copper(II) tantalate (CuTa2O6) [Pbcn] by ML-DFT (r2SCAN) → estimated band-gap energy 1.32 eV